| Formula | Space group | Method | Electron density of states mass [m_e] |
|---|---|---|---|
| Na₂CeNiF₈ | P-1 | ML-r2SCAN+U | 29 |
| Lu2O2(CN2) | P-3m1 | ML-r2SCAN meta-GGA | 0.71 |
| KRhF₅ | C2 | ML-r2SCAN meta-GGA | 19.2 |
| Sb4Se3O3 | Pmc21 | ML-r2SCAN+rVV10 | 0.88 |
| KAgYBr5 | I4mm | ML-r2SCAN+rVV10 | 0.52 |
| Cs₂PtCl₂F₂ | C2/m | ML-r2SCAN+rVV10 | 2.8 |
| Y₃BiSe₃ | R-3 | ML-r2SCAN+rVV10 | 0.96 |
| NdEu₂Be₃B₁₅O₃₀ | P2₁/c | ML-r2SCAN meta-GGA | 17.3 |
| Na₅Al₃H₁₅ | R3 | ML-r2SCAN meta-GGA | 1.74 |
| Fr₂KYI₃Br₃ | Fm-3m | ML-r2SCAN+rVV10 | 4.3 |
| Ag₂MgW₂O₈ | Amm2 | ML-r2SCAN meta-GGA | 2.41 |
| KCa₄PaPo₂O₅ | P-1 | ML-r2SCAN+rVV10 | 5.0 |
| C₄H₉B₅Ac₂O₁₅ | Cc | ML-r2SCAN+rVV10 | 5.3 |
| CsCuSnO₄ | P2₁ | ML-r2SCAN meta-GGA | 9.7 |
| Sc2Se2Te | Cmcm | ML-r2SCAN meta-GGA | 1.28 |
| C₁₆H₁₀ClF₃N₂O | P-1 | ML-r2SCAN+rVV10 | 7.0 |
| KHSnCl₆ | P312 | ML-r2SCAN+rVV10 | 1.07 |
| Au₂ZrSe₃ | Cmcm | ML-r2SCAN+rVV10 | 1.18 |
| Sr₃NiSnO₆ | R-3c | ML-r2SCAN+U | 0.45 |
| LaFeGa₁₁O₁₉ | P6₃mc | ML-r2SCAN+U | 0.262 |
| MgZrBr6 | P-31c | ML-r2SCAN+U+rVV10 | 11.6 |
| Fr₃CsTeSO₆ | P-3m1 | ML-r2SCAN+rVV10 | 0.64 |
| F₁₂H₁₂Cl₆N₆Re | P-1 | ML-r2SCAN+rVV10 | 14.0 |
| Cr₃Mn₃Nb₂O₁₆ | P1 | ML-r2SCAN+U | 6.1 |
| RbCa₂BSe₄ | I-4 | ML-r2SCAN+rVV10 | 0.94 |
| C₁₁H₉LaN₂Te₇ | Cm | ML-r2SCAN+rVV10 | 2.7 |
| Zn₂In₆Ag₁₁P₁₁O₄₄ | P-3m1 | ML-r2SCAN meta-GGA | 0.43 |
| Dy₂Mo₄O₁₅ | P-1 | ML-r2SCAN meta-GGA | 6.4 |
| Li₃CeU₂Te₆ | P-1 | ML-r2SCAN meta-GGA | 1.16 |
| Li2Mg2IrF10 | P42/mnm | ML-r2SCAN meta-GGA | 20.6 |
| Lu₂PdO₄ | P2₁/c | ML-r2SCAN meta-GGA | 5.4 |
| KAg2RhF6 | R-3 | ML-r2SCAN meta-GGA | 0.74 |